Estimates for ideal, clean interfaces

Pnnm Zr2Se(010) on top of P4/mmm FePt(101) by ML-predicted r2SCAN+rVV10 -> work of separation (WoS) 3.42 J m-2
Fm-3m ZrC(100) on top of P4/mmm MnAl(001) by ML-predicted r2SCAN+rVV10 -> work of separation (WoS) 2.95 J m-2
P63/mmc Mo2GaC(0001) on top of Fm-3m K2O(111) by ML-predicted r2SCAN+rVV10 (remark: this method failed a lab check: work of separation) -> work of separation (WoS) 0.59 J m-2
Pbca PdSe2(001) on top of P-1 Nb2Se9(010) by ML-predicted r2SCAN+rVV10 -> work of separation (WoS) 0.35 J m-2
CuZn(110) on La2SiO5(−101) (X1 oxyorthosilicate structure) by ML-predicted r2SCAN+rVV10 (remark: this method failed a lab check: a work of adhesion's change between two substrates) -> interfacial cleavage energy 0.92 J m-2
Fm-3m SnTe(100) on top of P42/mnm ZnSb2O6(100) by ML-predicted r2SCAN+rVV10 -> work of separation (WoS) 0.94 J m-2
P6/mmm AlB2(10-11) on top of Pm-3m TiTc(100) by ML-predicted r2SCAN+rVV10 -> work of separation (WoS) 4.79 J m-2
Fdd2 Au2O3(010) on I4/mcm Ba3SiO5(110) by ML-predicted r2SCAN+rVV10 -> work of separation (WoS) 2.3 J m-2
I41/amd YSi2(001) on top of P4mm PbTiO3(100) by ML-predicted r2SCAN+rVV10 (remark: this method failed a lab check: work of separation) -> work of separation (WoS) 1.49 J m-2
Fm-3m Co(100) on top of Fm-3m YSb(100) by ML-predicted r2SCAN+rVV10 -> work of separation (WoS) 2.2 J m-2
Fm-3m PtIn2(110) on top of Fm-3m MgO(100) by ML-predicted r2SCAN+rVV10 (remark: this method failed a lab check: work of separation) -> work of separation (WoS) 0.49 J m-2
I4/mmm In(110) on top of Fm-3m NaBr(100) by ML-predicted r2SCAN+rVV10 (remark: this method failed a lab check: work of separation) -> work of separation (WoS) 0.25 J m-2